# Estimates from a network trained on simulations for possibly hypothetical materials

| crystal | method | remark | result |
|---|---|---|---|
| GaP₀.₁₈₇₅As₀.₈₁₂₅/InP interface, (001) orientation, at the in-plane lattice constant of In₀.₃₇₅Al₀.₆₂₅As | ML-HSE06 + SOC | this method failed a lab check | CBM of InP relative to GaAs₀.₈₁₂₅P₀.₁₈₇₅ -0.06 eV |
| In₀.₂₅Al₀.₁₂₅Ga₀.₆₂₅As/AlSb₀.₈₇₅As₀.₁₂₅ interface, (001) orientation, at the in-plane lattice constant of AlAs₀.₂₅Sb₀.₇₅ | ML-HSE06 + SOC | this method failed a lab check | CBM of AlAs₀.₁₂₅Sb₀.₈₇₅ relative to In₀.₂₅Al₀.₁₂₅Ga₀.₆₂₅As 1.03 eV |
| In0.3125Al0.6875As0.5625P0.4375/MgS on GaAs0.25P0.75(110) | ML-HSE06 + SOC | this method failed a lab check | CBM of MgS relative to In₀.₃₁₂₅Al₀.₆₈₇₅As₀.₅₆₂₅P₀.₄₃₇₅ 0.50 eV |
| Al₀.₉₃₇₅Ga₀.₀₆₂₅As₀.₅Sb₀.₅/Al₀.₂₅Ga₀.₇₅As₀.₂₅Sb₀.₇₅ interface, (001) orientation, at the in-plane lattice constant of GaSb | ML-HSE06 + SOC | this method failed a lab check | CBM of Al₀.₂₅Ga₀.₇₅As₀.₂₅Sb₀.₇₅ relative to Al₀.₉₃₇₅Ga₀.₀₆₂₅As₀.₅Sb₀.₅ -0.18 eV |
| In0.125Al0.5625Ga0.3125Sb/In0.75Ga0.25As on InP(110) | ML-HSE06 + SOC | this method failed a lab check | CBM of In₀.₇₅Ga₀.₂₅As relative to In₀.₁₂₅Al₀.₅₆₂₅Ga₀.₃₁₂₅Sb -0.80 eV |
| AlAs0.0625Sb0.9375/In0.5625Ga0.4375As on ZnTe(001) | ML-HSE06 + SOC | this method failed a lab check | CBM of In₀.₅₆₂₅Ga₀.₄₃₇₅As relative to AlAs₀.₀₆₂₅Sb₀.₉₃₇₅ -1.27 eV |
| In0.9375Al0.0625As0.875Sb0.125/Hg0.0625Mg0.9375Se on GaSb(001) | ML-HSE06 + SOC | this method failed a lab check | CBM of Hg₀.₀₆₂₅Mg₀.₉₃₇₅Se relative to In₀.₉₃₇₅Al₀.₀₆₂₅As₀.₈₇₅Sb₀.₁₂₅ 0.99 eV |
| Ge₀.₅₆₂₅Si₀.₄₃₇₅/Ga₀.₅₆₂₅Al₀.₄₃₇₅As interface, (001) orientation, at the in-plane lattice constant of AlAs₀.₄₃₇₅P₀.₅₆₂₅ | ML-HSE06 + SOC | this method failed a lab check | CBM of Al₀.₄₃₇₅Ga₀.₅₆₂₅As relative to Si₀.₄₃₇₅Ge₀.₅₆₂₅ 0.24 eV |
| Ga₀.₆₈₇₅In₀.₃₁₂₅As/AlP₀.₉₃₇₅As₀.₀₆₂₅ interface, (110) orientation, at the in-plane lattice constant of AlAs₀.₀₆₂₅P₀.₉₃₇₅ | ML-HSE06 + SOC | this method failed a lab check | CBM of AlAs₀.₀₆₂₅P₀.₉₃₇₅ relative to In₀.₃₁₂₅Ga₀.₆₈₇₅As 0.01 eV |
| CdS/In0.5Al0.5As on InP(001) | ML-HSE06 + SOC | this method failed a lab check | CBM of In₀.₅Al₀.₅As relative to CdS 0.52 eV |
| AlP₀.₀₆₂₅As₀.₉₃₇₅/In₀.₄₃₇₅Al₀.₁₂₅Ga₀.₄₃₇₅P interface, (001) orientation, at the in-plane lattice constant of Al₀.₉₃₇₅Ga₀.₀₆₂₅As | ML-HSE06 + SOC | this method failed a lab check | CBM of In₀.₄₃₇₅Al₀.₁₂₅Ga₀.₄₃₇₅P relative to AlAs₀.₉₃₇₅P₀.₀₆₂₅ 0.16 eV |
| In0.1875Al0.8125As0.8125Sb0.1875/Hg0.25Zn0.5Cd0.25S on Zn0.25Mg0.75S(001) | ML-HSE06 + SOC | this method failed a lab check | CBM of Hg₀.₂₅Zn₀.₅Cd₀.₂₅S relative to In₀.₁₈₇₅Al₀.₈₁₂₅As₀.₈₁₂₅Sb₀.₁₈₇₅ -0.57 eV |
| Al0.5625Ga0.4375As/ZnSe on GaAs0.625P0.375(110) | ML-HSE06 + SOC | this method failed a lab check | CBM of ZnSe relative to Al₀.₅₆₂₅Ga₀.₄₃₇₅As -0.17 eV |
| Al₀.₄₃₇₅In₀.₅₆₂₅As/GaP interface, (001) orientation, at the in-plane lattice constant of In₀.₁₂₅Al₀.₈₇₅As | ML-HSE06 + SOC | this method failed a lab check | CBM of GaP relative to In₀.₅₆₂₅Al₀.₄₃₇₅As -0.04 eV |
| InP/Al₀.₆₂₅Ga₀.₃₇₅As₀.₁₂₅Sb₀.₈₇₅ interface, (001) orientation, at the in-plane lattice constant of InAs | ML-HSE06 + SOC | this method failed a lab check | CBM of Al₀.₆₂₅Ga₀.₃₇₅As₀.₁₂₅Sb₀.₈₇₅ relative to InP 0.91 eV |
| Ge₀.₄₃₇₅Si₀.₅₆₂₅/Ge₀.₃₄₃₇₅Si₀.₆₅₆₂₅ interface, (001) orientation, at the in-plane lattice constant of Si | ML-HSE06 + SOC | this method failed a lab check | CBM of Si₀.₆₅₆₂₅Ge₀.₃₄₃₇₅ relative to Si₀.₅₆₂₅Ge₀.₄₃₇₅ -0.04 eV |